Learned estimates of DFT results

Calculations on non-crystalline Se₀.₄₃Ge₀.₃₃Te₀.₂₄ with ML-r2SCAN+rVV10 (remark: a learned potential made the glass) yield a dens. of 4.66 g/cm^3.

Calculations on manganese palladium telluride (MnPd₃Te₈) [C2/m] with ML-r²SCAN yield a plasma energy ħω_p of 3.70 eV.

With ML-r2SCAN+rVV10, we obtain for LiSr2AlGe2 [Ibam] a shear elastic modulus of 33.9 GPa.

With ML-r²SCAN, we obtain for the (112) facet of NbNiAl₄ intermetallic [Cmcm] an E_ads(N) from r2SCAN of -1.65 eV.

With ML-r²SCAN, we obtain for lead bismuth tantalum oxide (PbBi₂Ta₂O₉) [Cmcm] a heat of formation of -2.26 eV atom⁻¹.

Calculations on Ca₆As₂Te₃ [R3̄c] with ML-r2SCAN and r2SCAN+rVV10 yield an electronic contribution to the dielectric constant of 6.78.

Calculations on La₃FeSn₃ intermetallic [C2/m] with ML-GGA-PBEsol yield a shear elastic modulus of 32.1 GPa.

With an ML model of a learned potential, we obtain for amorphous Al52Mg33V15 oxide a dens. of 3.10 g/cm^3.